Estimated by a model fitted to DFT

1. Pm-3m TmIn3(100) on Pnnm RuAs2(101): ML-predicted r2SCAN+rVV10 (remark: this method failed a lab check: work of separation) work of separation 2.47 J/m²
2. rhombohedral Sb(0001) grown on hexagonal Si$_3$N$_4$(0001): ML-predicted r2SCAN+rVV10 (remark: this method failed a lab check: work of separation) work of separation 1.25 J/m²
3. P6/mmm SrAg5(0001) on R-3c GaF3(0001): ML-predicted r2SCAN+rVV10 (remark: this method failed a lab check: work of separation) work of separation 2.16 J/m²
4. monoclinic Ni$_3$Sn$_4$(001) grown on hexagonal K$_3$As(10-10): ML-predicted r2SCAN+rVV10 (remark: this method failed a lab check: work of separation) work of separation 0.64 J/m²
5. P63/mcm Y5Ge3(0001) on Fm-3m Al(111): ML-predicted r2SCAN+rVV10 work of separation 1.96 J/m²
6. tetragonal PtS(101) grown on tetragonal BaWO$_4$(001): ML-predicted r2SCAN+rVV10 work of separation 0.63 J/m²
7. cubic ZrMo$_2$(111) grown on C15 NdMg$_2$(111): ML-predicted r2SCAN+rVV10 work of separation 3.28 J/m²
8. bcc Na(100) grown on hexagonal Y$_5$Ge$_3$(10-10): ML-predicted r2SCAN+rVV10 work of separation 0.83 J/m²
9. L12 VRh$_3$(100) grown on rhombohedral Ga$_2$O$_3$(10-11): ML-predicted r2SCAN+rVV10 (remark: this method failed a lab check: work of separation) work of separation 3.04 J/m²
10. cubic NbN(100) grown on orthorhombic Ag$_2$BaSnS$_4$(001): ML-predicted r2SCAN+rVV10 (remark: this method failed a lab check: work of separation) work of separation 0.89 J/m²
11. hexagonal Mg(10-10) grown on tetragonal TaMoN(001): ML-predicted r2SCAN+rVV10 work of separation 1.48 J/m²
12. α-Ta(110) grown on TiSi$_2$(001) (Fddd): ML-predicted r2SCAN+rVV10 work of separation 4.84 J/m²
13. hexagonal Tc(10-10) grown on zircon-type ZrSiO$_4$(110): ML-predicted r2SCAN+rVV10 (remark: this method failed a lab check: work of separation) work of separation 1.14 J/m²
14. AuCu3-type TmIn$_3$(110) grown on tetragonal CuAlSe$_2$(110): ML-predicted r2SCAN+rVV10 (remark: this method failed a lab check: work of separation) work of separation 1.16 J/m²
15. cubic Cu$_3$TaS$_4$(110) grown on tetragonal BaTiO$_3$(110): ML-predicted r2SCAN+rVV10 work of separation 1.03 J/m²
16. rhombohedral Bi$_2$Te$_3$(0001) grown on cubic CsH(100): ML-predicted r2SCAN+rVV10 work of separation 0.25 J/m²
17. P-4m2 AlInAs2(112) [zincblende (110)] on Cmc21 Sr2Nb2O7(010): ML-predicted r2SCAN+rVV10 work of separation 0.94 J/m²
18. cubic SrHg(110) grown on orthorhombic CsPbBr$_3$(010): ML-predicted r2SCAN+rVV10 (remark: this method failed a lab check: work of separation) work of separation 1.02 J/m²